Output of a DFT surrogate for materials that may not exist (not first-principles results)

Ca3AlInSn3O9 (P1) / ML-r2SCAN meta-GGA / ε(0) 13.7
K2SnAs2 (Ibam) / ML-r2SCANh / ε(0) 10.5
Na3AlTe3 (Pnma) / ML-r2SCAN and r2SCAN+rVV10 / ε(0) 9.4
AlTe (R3m) / ML-HSE06 hybrid DFT / ε(0) 8.5
BaSb2B4O12 (C2/c) / ML-r2SCAN meta-GGA / ε(0) 8.6
Sr2CaPbS4 (P2/m) / ML-HSEsol / ε(0) 23.1
Ca(NH3)2Br2 (Pnma) / ML-r2SCAN and r2SCAN+rVV10 / ε(0) 5.67
MnC6As (P63mc) / ML-r2SCAN meta-GGA / ε(0) 5.76
Pb2Ti3O8 (C2/m) / ML-r2SCAN+U, with HSE06's ε∞ / ε(0) 57.5
Ag2ZnSiSe4 (Cm) / ML-r2SCAN and r2SCAN+rVV10 / ε(0) 10.0
Tl3Sr2YO8 (Amm2) / ML-r2SCAN and HSE06 / ε(0) 18.4
Mg4TeS3 (Pmm2) / ML-r2SCAN and r2SCAN+rVV10 / ε(0) 6.8
CaCuSbSe3 (P21/m) / ML-r2SCAN and PBEsol+U / ε(0) 57.1
ScAlV2Fe4O12 (C2/m) / ML-r2SCAN+U and HSE06 / ε(0) 21.5
YBr3 (I213) / ML-r2SCAN and r2SCAN+rVV10 / ε(0) 6.34
FeNbO2F4 (C2) / ML-r2SCAN+U and HSE06 / ε(0) 17.7
Gd9Al9As2O30 (Cm) / ML-r2SCAN0 / ε(0) 17.3
FeRhTeO6 (P42nm) / ML-PBEsol+U / ε(0) 15.4
Cs6Zr2Cu4Se3Br30 (Fm-3m) / ML-r2SCAN and r2SCAN+rVV10 / ε(0) 10.2
BaPbTi2O6 (P4mm) / ML-r2SCAN meta-GGA / ε(0) 61.8
Gd2SiO4S (Pbcm) / ML-r2SCAN meta-GGA / ε(0) 18.4
K2Ba2Nb5BiO18 (P23) / ML-r2SCAN meta-GGA / ε(0) 34.4
PbCdSeCl2 (P21/c) / ML-r2SCAN meta-GGA / ε(0) 22.5
LiFrHPO3 (C2) / ML-r2SCAN and r2SCAN+rVV10 / ε(0) 6.28